the CaSb₂(103) surface (Immm) was studied in ML-r2SCAN+rVV10, where its surface energy σ equals 0.55 J m⁻².
Within ML-r2SCAN, the AlCoGe(101) surface (P4/nmm) is found to have a surface energy σ of 1.53 J m⁻².